Surrogate-model predictions for materials that may not exist:

compound; space group; case; theory; remark; result
a-LuNbO4 deposited on GaN; -; -; ML-r2SCAN with hybrid band edges; "a learned potential made the glass; this method failed a lab check"; CBO (LuNbO4 − GaN) 1.1 eV
WGa; P4/nmm, no. 129; -; ML-r2SCAN; -; bulk modulus B_0 193 GPa
amorphous 61.3Al2O3·22.6GeO2·16.1SiO2; -; -; ML-r2SCAN+rVV10; a learned potential made the glass; formation energy per atom -2.9 eV atom⁻¹
InxGa1−xAs (x = 0.6875)/AlSb grown on InAs(110); -; -; ML-HSE06 + SOC; this method failed a lab check; CBO (AlSb − In0.6875Ga0.3125As) 1.4 eV
Ag6AlSn; P4/mmm, no. 123; -; ML-r2SCAN; -; ħω_p 7.5 eV
Mg3Sb2 (0001)/Sr3P2O8 (0001) interface; -; -; ML-r2SCAN+rVV10 with HSE06 band edges; -; VBO (Mg3Sb2 − Sr3P2O8) 4.7 eV
PdMo6Te6; C2, no. 5; Mo–Pd exchange defect, charge: 0; ML-r2SCAN; -; energy required to interchange two atoms on nearby lattice sites 2.2 eV
Co (10-10)/1L-ZrS2 junction; -; -; ML-r2SCAN+rVV10 with HSE06 band edges; this method failed a lab check; n-type Schottky barrier height 0.5 eV
TiRuTaO6; P2_1/c, no. 14; (001) slab, from the bulk band edges; ML-HSE06; -; ionization energy 6.3 eV
half-Heusler TaRuSb; -; Se substituting for Sb; ML-r2SCAN with HSE06 band edges; further charges may be stable; E(0/1+) - E_VBM 1.3 eV
amorphous 88.9TiO2·11.1Ta2O5; -; -; an ML model of a learned potential; -; ρ 5.0 g/cm3
RbNa3La3TlAs4Pt4; Pmm2; -; ML-r2SCAN+rVV10; -; predicted E_gap 0.0 eV
MnYCu; I4mm, no. 107; -; ML-r2SCAN; -; ħω_p 3.8 eV
a-Si19B65N3H13 (ρ = 1.614 g/cm³); -; -; ML-r2SCAN+rVV10; a learned potential made the glass; formation energy per atom 0.2 eV atom⁻¹
Al (001) on CaO (001) (rock salt type); -; -; ML-r2SCAN+rVV10 with HSE06 band edges; -; n-type Schottky barrier height 1.8 eV
BaZrO3 (110) deposited on Cu2GeS3 (010); -; -; ML-r2SCAN+rVV10; this method failed a lab check; W_sep 1.2 J/m²
Li2Te2O5; P21; O vacancy; ML-HSE06; further charges may be stable; E(0/1+) - E_VBM 2.1 eV
KSrYBr6; P23; -; ML-r2SCAN+rVV10; -; effective mass of a hole (m*_h) 8 m_0
C2/m NbAs2(001) on P42/nmc ZrO2(001); -; -; ML-r2SCAN+rVV10 with HSE06 band edges; this method failed a lab check; n-type Schottky barrier height 1.1 eV
CaGe2PbI8; P-1, no. 2; -; ML-r2SCAN and r2SCAN+rVV10; -; static dielectric constant 19
Cd4TeSe3; I-42m; -; ML-r2SCAN; -; effective mass of a hole (m*_h) 0.7 m_0
MnSb2S4 in bilayer form; -; -; ML-r2SCAN+rVV10; this method failed a lab check; work of separation W_sep 0.33 J/m²
Ba2LiGaS4; P2_1/m, no. 11; -; ML-r2SCAN; -; optical permittivity ε_opt 4.7
Y3La/a-HfO2; -; -; ML-r2SCAN; a learned potential made the glass; work of separation with slabs frozen at the interface geometry 3.7 J/m²
VMo3S8; P3m1; (01-11) surface; ML-BEEF-vdW, on RPBE's structures; -; E_ads of OOH (BEEF-vdW) 3.4 eV
MgIn4HgS8; R3m, no. 160; -; ML-HSE06; -; predicted E_gap 1.3 eV
monolayer PdS2 on ZrSiS; -; -; ML-r2SCAN+rVV10 with HSE06 band edges; this method failed a lab check; n-type Schottky barrier height 0.8 eV
Mn2As3Se; C2/m, no. 12; -; ML-r2SCAN+rVV10; -; predicted E_gap 0.0 eV
Au2(CN2)3; R-3c, no. 167; missing N atom; ML-r2SCAN with HSE06 band edges; further charges may be stable; E(0/1+) - E_VBM 1.7 eV
MgTiO3; R-3; -; ML-HSEsol; -; predicted E_gap 5.3 eV
AlNO4; C2, no. 5; (001) slab; ML-r2SCAN; -; ionization energy 8.0 eV
Hg3NF3; P21/m; (100) surface, from the bulk band edges; ML-r2SCAN; -; ionization energy 6.3 eV